About these data: all values are estimated by a machine-learned model of the named method and are neither calculated nor measured. Some random noise has been added.

The surrogate HSE06 result for the pair binding energy (energy of the isolated neutral defects minus that of the neutral pair) of the 1NN complex of substitutional Sn on the Si site with substitutional Br on the Si site in silicon is 0.8 eV.
As for SiGe containing the Sb_Ge substitutional defect and a single W interstitial as nearest neighbours, the pair stabilization energy (energy saved by combining two neutral defects into a neutral complex) with surrogate HSE06 comes out at -0.1 eV.
The neutral-pair binding energy (positive when the pair is more stable than its separate neutral parts) obtained with surrogate HSE06 for Ni on the Si sublattice and the Sc_i defect side by side in Si (Fd-3m) is about 2.02 eV.
The entry for SiGe, ordered as zinc blende (the real alloy is random) containing a single Nb atom replacing Ge and one Re atom in place of a host Si atom as nearest neighbours records the surrogate HSE06 neutral-pair binding energy (positive when the pair is more stable than its separate neutral parts) as 2.6 eV.
If surrogate HSE06 is used for Zr at a site normally held by Si in the first coordination shell of the Zn_i defect in SiGe, ordered as zinc blende (the real alloy is random), the resulting pairing energy (isolated neutral defects minus neutral pair, positive if bound) is 2.84 eV.
According to surrogate HSE06, the binding energy of the added interstitial for one Na atom in an interstitial position added to a complex of one vacancy and one Sn on adjoining lattice sites in Si (remark: all defects neutral) equals 1.9 eV.
The entry for Na occupying one Si site next to the Ag_i defect in Si (Fd-3m) records the surrogate HSE06 pair stabilization energy (energy saved by combining two neutral defects into a neutral complex) as 2.6 eV.
The surrogate HSE06 data give the total cluster binding energy for the vacancy-dopant cluster SeInV in germanium (remark: all defects neutral) as 3.8 eV.
The surrogate HSE06 value of the defect-defect binding energy for the nearest-neighbour pair of Cu occupying one Si site and substitutional Sc on the Si site in Si (remark: all defects neutral) is 2.2 eV.
The surrogate HSE06 result for the incremental interstitial binding energy of W at an interstitial site trapped by a vacancy whose nearest neighbours include three C in germanium (remark: all defects neutral) is 5.2 eV.
Evaluating the binding energy (separated minus paired, all defects neutral) for interstitial Zn and one Zn atom in an interstitial position on neighbouring sites in SiGe, ordered as zinc blende (the real alloy is random) with surrogate HSE06 gives 1.0 eV.
Property: incremental binding energy (separate cluster and interstitial minus the combined complex, all neutral); system: an interstitial Li atom attached to the vacancy-dopant cluster Al3V in Si (Fd-3m); surrogate HSE06 value: 0.9 eV.
The predicted neutral complex binding energy for the Ag-on-Ge substitution and W substituting for Si side by side in SiGe (F-43m), using surrogate HSE06, is 1.07 eV.
Estimated pair binding energy (energy of the isolated neutral defects minus that of the neutral pair) for the nearest-neighbour configuration of a single Al atom replacing Ge and a substitutional H atom in germanium (surrogate HSE06): about 0.5 eV.
